Approximate values from a learned model for known or invented materials:

With ML-r2SCAN, quasi-harmonic to first order, we obtain for GaScZn₂ (Pnma, orthorhombic) a mean linear thermal expansion at 300 K by r2SCAN of 16.0 10⁻⁶/K.

Calculations on indium trifluoride (Cmcm, orthorhombic) with ML-r2SCAN, quasi-harmonic to first order yield a mean linear thermal expansion at 300 K by r2SCAN of 16.1 10⁻⁶/K.